At the ML-r2SCAN+rVV10 level, Mg₂HgTe₂Se(110) (Cmc2₁, no. 36) shows an ionization potential of 6.02 eV. At the ML-r2SCAN+rVV10 level, ZnAlAsSe(210) (P2₁/m, no. 11) shows an ionization potential of 5.72 eV. At the ML-r2SCAN+rVV10 level, the (001) face of lanthanum gallium oxide La₃GaO₆ (P2₁/m, no. 11) shows an ionization potential of 5.43 eV. At the ML-r2SCAN level, the (10-11) surface of NaTl3AlSbO6 (P-6c2) shows an ionization potential of 4.86 eV. According to ML-r2SCAN, DyAsTe(111) (Pnma, no. 62) (remark: 4f levels left out) has an ionization potential of 4.58 eV. At the ML-r2SCAN level, the (010) face of technetium iridium silicide TcIrSi₃ (Pbcn, no. 60) shows an ionization potential of 4.98 eV. According to ML-r2SCAN+rVV10, the (001) surface of Ca2CdSb2 (Pnma) has an ionization potential of 3.60 eV. At the ML-r2SCAN level, the (010) face of magnesium beryllium nitride MgBe₂N₂ (Ibam, no. 72) shows an ionization potential of 4.21 eV. According to ML-r2SCAN, the (010) face of osmium silver phosphide OsAg₂P₄ (Cc, no. 9) has an ionization potential of 4.96 eV. According to ML-r2SCAN, the (001) face of Cs₂GaPb intermetallic (P4₂/m, no. 84) has an ionization potential of 1.73 eV. At the ML-r2SCAN+rVV10 level, the (022̄1) face of rhodium sulfide Rh₂S₃ (R3̄m, no. 166) shows an ionization potential of 5.53 eV. According to ML-r2SCAN, the (31̄2̄1) face of sodium lithium scandium chloride Na₂LiScCl₆ (R3, no. 146) has an ionization potential of 7.69 eV.